Note: every value here is a machine-learned estimate of the named method's result; none was calculated or measured. Some random noise has been added.

As for an interface holding 11.9 atoms/nm² of H between Sb(0001) and MnP-type NiGe(011) (remark: not checked against measurements), the interfacial work of separation (both surfaces relaxed, impurity retained by the one that binds it more strongly) with estimated r2SCAN comes out at 0.04 J/m2.
In the case of In(101) on C-ended W2C(110) (ζ-Fe2N structure) with S at 5.0 atoms per nm² between them (remark: not checked against measurements), the film-substrate work of separation (including relaxation, with the impurity remaining on the surface where it is more stable) from estimated r2SCAN is 0.82 J/m².
For V(110)/bixbyite-type Y2O3(110) with H at a coverage of 3/4 ML between film and substrate (remark: this method failed a lab check: a work of adhesion's change between two substrates), the estimated r2SCAN+rVV10 relaxed work of separation is 1.1 J/m².
In the estimated r2SCAN+rVV10 description of the In(101)/V-ended VB2(0001) (aluminium diboride structure) boundary decorated with 1.2e15 atoms/cm² of F (remark: this method has passed no lab check, and failed one on pairs that react), the relaxed work of separation (cost per unit area of detaching the film, with the impurity on the more favourable face) is 0.58 J/m2.
With exchange and correlation described by estimated r2SCAN, the impurity-modified work of separation for a layer of Na(110) on a substrate of SrF2(111) (fluorite structure) with 1.00 ML of S sandwiched between them (remark: not checked against measurements) is 0.4 J/m².
We consider Ga(010)/TiSi(001) (FeB structure) with 11.9 atoms of Cl per square nanometre between film and substrate (remark: not checked against measurements), for which the estimated r2SCAN relaxed film-substrate work of separation is 0.1 J/m2.
The work of separation (relaxed separated slabs minus the joined interface, per unit area, with the impurity on its preferred side) obtained with estimated r2SCAN for an interface holding a sheet density of 7.6e14 C atoms per cm² between Cu(111) and X1 oxyorthosilicate-type La2SiO5(100) (remark: not checked against measurements) is about 0.0 J/m².
Estimated r2SCAN+rVV10 | La2SiO5(-101) (X1 oxyorthosilicate structure) coated with CuPd(110), with C at 0.17 monolayer coverage at the boundary (remark: this method failed a lab check: a work of adhesion's change between two substrates) | work of separation | 1.1 J/m²
With the estimated r2SCAN+rVV10 functional, the work of separation (relaxed separated slabs minus the joined interface, per unit area, with the impurity on its preferred side) for a layer of Cu(001) on a substrate of MnP-type NiSi(011) with a sheet density of 1.2e15 Zr atoms per cm² sandwiched between them (remark: this method has passed no lab check, and failed one on pairs that react) works out to 3.62 J/m².
Within estimated r2SCAN+rVV10, the relaxed work of separation (cost per unit area of detaching the film, with the impurity on the more favourable face) for an interface holding an amount of B equivalent to 0.83 ML between Hf(0001) and CoSi(001) (FeSi structure) (remark: this method has passed no lab check, and failed one on pairs that react) comes to 4.68 J/m2.
For the relaxed separation energy per unit area of a layer of V(110) on a substrate of MgAl2O4(001) (spinel structure) with an amount of S equivalent to 1/2 ML sandwiched between them (remark: this method failed a lab check: a work of adhesion's change between two substrates), estimated r2SCAN+rVV10 yields 0.1 J/m2.
